compound	method	remark	separation energy per unit area [J/m^2]
two-layer TaNi₂Se₃	ML-r²SCAN+rVV10	this method failed a lab check	0.343
two-layer NbCuP₂S₆	ML-r²SCAN+rVV10	this method failed a lab check	0.266
two-layer AlGeTe₃	ML-r²SCAN+rVV10	this method failed a lab check	0.249
two-layer NbPt₂Te₄	ML-r²SCAN+rVV10	this method failed a lab check	0.435
bilayer Sr2FeO3Br	ML-r²SCAN+rVV10	this method failed a lab check	0.324
two-layer TaSe₂Ir₂	ML-r²SCAN+rVV10	this method failed a lab check	0.402
two-layer ZnBi₂O₄	ML-r²SCAN+rVV10	this method failed a lab check	0.448
two-layer Ni₂AsSe₂	ML-r²SCAN+rVV10	this method failed a lab check	0.415
two-layer Nb₂NiS₆	ML-r²SCAN+rVV10	this method failed a lab check	0.340
two-layer TaTe₄Cl	ML-r²SCAN+rVV10	this method failed a lab check	0.308
two-layer RbCSeO₃F₃	ML-r²SCAN+rVV10	this method failed a lab check	0.165
two-layer NbS₂Br₂	ML-r²SCAN+rVV10	this method failed a lab check	0.224